Estimated by a model fitted to DFT

Task: estimate the ML-predicted r²SCAN+rVV10 result for the Pnnm PtGe2(110)/P21/c As2Se3(010) interface (remark: this method failed a lab check: work of separation).
Answer: work of separation 0.38 J m-2

Q: What does ML-predicted r²SCAN+rVV10 give for the C2/c LiTa3O8(010)/Pnma BaI2(001) interface?
A: The work of separation is 0.69 J m-2.

Q: What does ML-predicted r²SCAN+rVV10 give for the I4/mcm W2B(101)/Fd-3m La2Zr2O7(110) interface (remark: this method failed a lab check: work of separation)?
A: The work of separation is 1.52 J m-2.

Task: estimate the ML-predicted r²SCAN+rVV10 result for the P4/mmm MnPt(110)/Pm-3m BaMoO3(110) interface.
Answer: work of separation 1.72 J m-2

Q: What does ML-predicted r²SCAN+rVV10 give for the P4132 Nb3Al2C(110)/Fm-3m AgBr(110) interface (remark: this method failed a lab check: work of separation)?
A: The work of separation is 1.84 J m-2.

Q: What does ML-predicted r²SCAN+rVV10 give for the P42/mnm RuO2(100)/Pnma Ni2Ge(001) interface?
A: The work of separation is 2.42 J m-2.

Q: What does ML-predicted r²SCAN+rVV10 give for the Pm-3m AuZn(111)/Pm-3m Ba3SnO(111) interface?
A: The work of separation is 2.16 J m-2.

Task: estimate the ML-predicted r²SCAN+rVV10 result for Fd-3m LiZn(110) on Fm-3m Pt(100).
Answer: work of separation 4.3 J m-2

Task: estimate the ML-predicted r²SCAN+rVV10 result for I4/m Ti5Te4(100) on Cmcm ScGe(111).
Answer: work of separation 0.8 J m-2

Task: estimate the ML-predicted r²SCAN+rVV10 result for the Pnma TlAgTe(001)/Fm-3m SrCl2(111) interface.
Answer: work of separation 0.22 J m-2

Task: estimate the ML-predicted r²SCAN+rVV10 result for I4/m Ti5Se4(100) on P42/mnm MnF2(110) (remark: this method failed a lab check: work of separation).
Answer: work of separation 0.74 J m-2

Task: estimate the ML-predicted r²SCAN+rVV10 result for the Fm-3m Ni(111)/P4/mmm MnPt(101) interface.
Answer: work of separation 3.92 J m-2